# Neural-network predictions for known or invented materials (not first-principles results)

Crystal, Space group, Case, Theory, Remark, Result
MgBe₄SnS₆ (magnesium beryllium tin sulfide), P1, S-on-Be antisite defect, ML-DFT-HSE06, further charges may be stable, E(+1/0) - E_VBM 0.56 eV
Sb₂Te₂Se (0001) (R-3m)/YGa₂ (10-11) (P6/mmm) stack, -, -, ML-r2SCAN+rVV10, this method failed a lab check, work of interfacial separation 0.72 J/m^2
SrPdSc2O6, P63/mcm, O vacancy, ML-DFT-HSE06, further charges may be stable, E(+1/0) - E_VBM 1.61 eV
CaZn₂As₂ (calcium zinc arsenide), P-3m1, "(10-12) surface, from the bulk band edges", ML-DFT-r2SCAN, -, IP 4.04 eV
intermetallic Ta₃VTi, C2/m, -, ML-DFT-r2SCAN, -, estimated VBM–CBM gap 0.00 eV
GaAsWSe₂, P1, -, ML-DFT-HSE06, -, estimated VBM–CBM gap 1.16 eV
C₁₃H₁₄N₂O₄S₂, P2₁, -, ML-r2SCAN+rVV10, -, E_form -0.21 eV/atom
"β-Al₀.₅In₀.₂₅Ga₁.₂₅O₃/β-AlGaO₃ heterojunction, strained to β-Al₁.₂₅Ga₀.₇₅O₃ (−201)", -, -, an ML model of a dielectric-dependent hybrid + spin-orbit coupling, this method failed a lab check, hole barrier from β-Al₀.₅In₀.₂₅Ga₁.₂₅O₃ into β-AlGaO₃ 0.43 eV
Mn₄B₃C, Pbcn, -, ML-r2SCAN+rVV10, without LO-TO splitting, ω_max(Γ) 888 cm⁻¹
Y₂Ag₂O₂SeS, P4mm, -, ML-DFT-r2SCAN, -, hole mass 0.80 m_0
Ge (110) contacted by RuAl, -, -, ML-r2SCAN with HSE06 band edges, this method failed a lab check, n-SBH 0.62 eV
TiTe₂ (0001) (P-3m1) contact on CaSnO₃ (0001) (R-3), -, -, ML-r2SCAN+rVV10 with HSE06 band edges, this method failed a lab check, n-SBH 3.60 eV